SbH₄PO₄F₆ (space group C2/c, monoclinic) by ML-r²SCAN+rVV10 => vibrational free energy (50 K) 135 meV/atom
CsTa₇S₈O₂ (space group P3̄1m, trigonal) by ML-r²SCAN+rVV10 => vibrational free energy (50 K) 46 meV/atom